Machine-learning estimates for known or invented materials:

When Ca2Au2Sn in Immm is calculated with ML-r²SCAN (remark: probably metallic, and in good metals electrons carry most of the heat), the glass limit of κ_lat is 0.465 W/m-K.
When BaPd3Au2 in P6/mmm is calculated with ML-r²SCAN, the electronic DOS g(EF) is 0.439 per eV per atom.